# A fitted model's guesses

ML-DFT-r2SCAN run on Y3Sc5Fe7Cu4 (R-3m) finished: root-mean-square Fermi velocity = 2.04 ×10⁵ m/s